A fitted model's guesses for real and hypothetical materials (not calculations)

According to ML-HSE06 hybrid DFT, SnPo3(PO4)6 in R3 has an electronic contribution to the dielectric constant of 3.33.
At the ML-r2SCAN meta-GGA level, the yttrium zirconium tin oxide Y2ZrSnO6 in C2 shows an electronic contribution to the dielectric constant of 4.85.
According to ML-r2SCAN meta-GGA, FePtSb2Te2 in P2_1 has an electronic contribution to the dielectric constant of 26.1.
According to ML-r2SCAN meta-GGA, Cu2BaO2 in I4/mmm has an electronic part of the relative permittivity at the r²SCAN level of 5.47.
At the ML-r2SCAN meta-GGA level, Ba2BSbO6 in Fm-3m shows an electronic contribution to the dielectric constant of 4.00.
At the ML-HSE06 hybrid DFT level, the barium magnesium oxide BaMg2O3 in P2/m shows an electronic contribution to the dielectric constant of 3.33.
According to ML-HSE06 hybrid DFT, the barium aluminum telluride BaAl2Te4 in P2/m has an electronic contribution to the dielectric constant of 6.08.
At the ML-r2SCAN and HSE06 level, ZnHf2Zr3Ta2O16 in P1 shows an electronic contribution to the dielectric constant of 4.56.
According to ML-r2SCAN meta-GGA, the lanthanum magnesium indium arsenide LaMg3InAs4 in P2/m has an electronic part of the relative permittivity at the r²SCAN level of 10.3.
According to ML-HSE06 hybrid DFT, the strontium magnesium cobalt oxide Sr3MgCoO6 in R-3c has an electronic contribution to the dielectric constant of 4.26.
At the ML-r2SCAN and r2SCAN+rVV10 level, the rubidium silver tantalum sulfide Rb2AgTaS4 in Fddd shows an electronic contribution to the dielectric constant of 3.85.
According to ML-HSE06 hybrid DFT, InNa(OH)3Br in P2_1/m has an electronic contribution to the dielectric constant of 2.79.
According to ML-r2SCAN meta-GGA, LaMoSbO6 in P21/m has an electronic contribution to the dielectric constant of 4.09.
According to ML-r2SCAN meta-GGA, BaSr7Mg7I28Br2 in Pm has an electronic part of the relative permittivity at the r²SCAN level of 3.61.
According to ML-r2SCAN meta-GGA, the thallium strontium oxide Tl2Sr2O5 in R32 has an electronic part of the relative permittivity at the r²SCAN level of 5.09.
According to ML-r2SCAN meta-GGA, the yttrium silver fluoride Y2AgF7 in R-3m has an electronic contribution to the dielectric constant of 2.43.
According to ML-r2SCAN meta-GGA, the thallium yttrium telluride TlYTe2 in R-3m has an electronic part of the relative permittivity at the r²SCAN level of 8.8.
According to ML-r2SCAN+U and HSE06, LaFe2SnO6 in P1 has an electronic contribution to the dielectric constant of 4.61.
At the ML-r2SCAN meta-GGA level, BaCN2 in R-3m shows an electronic part of the relative permittivity at the r²SCAN level of 3.15.
At the ML-r2SCAN meta-GGA level, the lithium molybdenum nitride Li6MoN4 in P4_2/nmc shows an electronic contribution to the dielectric constant of 4.73.
According to ML-HSE06 hybrid DFT, the indium iron selenide InFe2Se3 in Cmcm has an electronic contribution to the dielectric constant of 9.1.
According to ML-r2SCAN and r2SCAN+rVV10, Mg5Ag4Sn5Au6S20 in Pmn2_1 has an electronic contribution to the dielectric constant of 6.42.
According to ML-r2SCAN meta-GGA, the barium lanthanum zinc selenide BaLa2ZnSe5 in Pnma has an electronic part of the relative permittivity at the r²SCAN level of 7.11.
At the ML-r2SCAN meta-GGA level, BiTaTeO6 in P1 shows an electronic contribution to the dielectric constant of 5.09.